Estimates for ideal, clean interfaces

* MgSiN2(100) on top of Ag3AsS4(110): ML-r²SCAN+rVV10 work of separation per unit area 0.98 J/m^2
* Mo3Al2C(100) on top of MoP(10-10): ML-r²SCAN+rVV10 work of separation per unit area 3.49 J/m^2
* In(110) on top of MnF2(101): ML-r²SCAN+rVV10 (remark: this method failed a lab check: work of separation) work of separation per unit area 0.46 J/m^2
* Cu(100) on top of Y2C(10-14): ML-r²SCAN+rVV10 work of separation per unit area 2.26 J/m^2
* HfRu(110) on top of ZrN(100): ML-r²SCAN+rVV10 work of separation per unit area 2.93 J/m^2
* TaS3(10-1) on top of Ir3Si4(100): ML-r²SCAN+rVV10 work of separation per unit area 0.99 J/m^2
* Pm-3n Mo3Ge(100) on P212121 ZnO2H2(001): ML-r²SCAN+rVV10 (remark: this method failed a lab check: work of separation) work of separation per unit area 1.82 J/m^2
* Zn(0001)/O-terminated delafossite-structured PdCoO2(0001): ML-r²SCAN+rVV10 (remark: this method has passed no lab check, and failed one on pairs that react) interface separation energy 2.86 J/m^2
* PtGe2(010) on top of TaC(100): ML-r²SCAN+rVV10 work of separation per unit area 1.43 J/m^2
* MgPd(111) on top of HfW2(100): ML-r²SCAN+rVV10 work of separation per unit area 4.01 J/m^2
* Hf(0001) on top of TiRu(100): ML-r²SCAN+rVV10 work of separation per unit area 5.36 J/m^2
* MgAg(110) on top of Pd2Ge(10-10): ML-r²SCAN+rVV10 work of separation per unit area 2.44 J/m^2